A fitted model's guesses for known or invented materials (not calculations)

When BaNd<sub>2</sub>Mo<sub>4</sub>O<sub>16</sub> (space group C2/c) is calculated with ML-r2SCAN, the mean linear CTE at 300 K is 10.7 ppm/K. When a-TiO<sub>2</sub>-Al<sub>2</sub>O<sub>3</sub>-ZrO<sub>2</sub> (molar ratio 64.3:17:18.7) is calculated with ML-r2SCAN with HSE06's shift (remark: a learned potential made the glass; this method failed a lab check), the estimated E<sub>g</sub> (Tauc) is 4.17 eV. We ran ML-r2SCAN+rVV10 on BaCdZn<sub>2</sub>Te<sub>4</sub> (space group I-42m) and found that its direction-averaged phonon thermal conductivity of the isotopically pure crystal at 300 K from the Boltzmann transport equation with r2SCAN is 1.02 W/(m K). We ran ML-r2SCAN on Zn<sub>2</sub>Ga<sub>4</sub>Se<sub>5</sub>S<sub>3</sub> (space group Cm) and found that its incompressibility is 45.2 GPa. When NbMn4Ir (space group F-43m) is calculated with ML-r2SCAN (remark: without LO-TO splitting), the top zone-centre optical mode is 348 cm⁻¹. When a Sr<sub>5</sub>SiO<sub>4</sub>Br<sub>6</sub>(110) slab (space group C2/c) (from the bulk band edges) is calculated with ML-HSE06, the E<sub>vac</sub> − E<sub>VBM</sub> is 7.29 eV. We ran ML-r2SCAN on PdPt4B (space group C2/c) and found that its plasma frequency is 5.03 eV. When a Ge<sub>3</sub>Se<sub>4</sub>(0001) slab (space group R-3m) is calculated with ML-r2SCAN, the work function is 5.23 eV. When a ZnNi<sub>2</sub>PdO<sub>2</sub>(110) slab (space group Pmm2) is calculated with ML-r2SCAN, the work function is 4.80 eV. We ran ML-r2SCAN on Tc4PdC2 (space group P21212) and found that its r2SCAN plasma frequency is 2.69 eV. When the (001) surface of Bi3CuO5 (space group P21/m) (from the bulk band edges) is calculated with ML-HSE06, the E<sub>vac</sub> − E<sub>VBM</sub> is 5.05 eV. When an amorphous SiO<sub>2</sub>/HfO<sub>2</sub> stack with an oxide layer whose cations are 75% dysprosium and 25% cesium is calculated with ML-r2SCAN (remark: a learned potential made the glass; this method failed a lab check; the HfO2 is largely crystalline), the V<sub>t</sub> shift is -0.740 V. We ran ML-r2SCAN+rVV10 on rhombohedral KLaS<sub>2</sub>(10-14) on top of CsCl-type NdCd(110), fit 2 (remark: this method failed a lab check) and found that its work of separation (WoS) is 0.94 J m⁻². We ran ML-r2SCAN+D3 on a-Se<sub>64</sub>Sb<sub>19</sub>As<sub>17</sub> (remark: a learned potential made the glass) and found that its formation energy E<sub>f</sub> is -0.08 eV per atom. When a-SiO<sub>2</sub>-MgO (molar ratio 81:19) is calculated with an ML model of a learned potential, the density is 2.29 g/cm3. We ran ML-r2SCAN on a BaRaSrTe<sub>3</sub>(001) slab (space group Pm) and found that its E<sub>vac</sub> − E<sub>VBM</sub> is 4.26 eV. When a Cl atom occupying a S lattice site (ClS) in LaPS (space group Pnma) is calculated with ML-DD-RSH-CAM (remark: further charges may be stable), the (+1/0) defect level above the top of the valence band is 0.76 eV. When amorphous B97Hf3 oxynitride with 19% N is calculated with ML-r2SCAN+rVV10 (remark: a learned potential made the glass), the ΔE<sub>f</sub> is -2.24 eV per atom. When Ti<sub>6</sub>Rh<sub>3</sub>Au (space group P2<sub>1</sub>/m) is calculated with ML-PBEsol, the incompressibility is 172 GPa. When a dilute Ga solute in Ge (space group P6<sub>3</sub>/mmc) is calculated with ML-r2SCAN, the enthalpy of solution from the pure element is 0.11 eV. We ran ML-r2SCAN with HSE06's shift on a-Zr<sub>50</sub>Sb<sub>28</sub>Ge<sub>22</sub> (remark: a learned potential made the glass; this method failed a lab check) and found that its estimated E<sub>g</sub> (Tauc) is 2.20 eV. We ran ML-r2SCAN+rVV10 on an ordered CdTe<sub>0.5</sub>Se<sub>0.5</sub>(110) slab (space group I-42d) and found that its E<sub>vac</sub> − E<sub>VBM</sub> is 5.75 eV. When SrThN<sub>2</sub> (space group R-3m) is calculated with ML-r2SCAN, the optical dielectric constant is 7.10. We ran ML-r2SCAN on a-MgO-WO<sub>3</sub>-Y<sub>2</sub>O<sub>3</sub> (molar ratio 47.6:44.3:8.1) (remark: a learned potential made the glass) and found that its low-frequency dielectric constant is 12.1.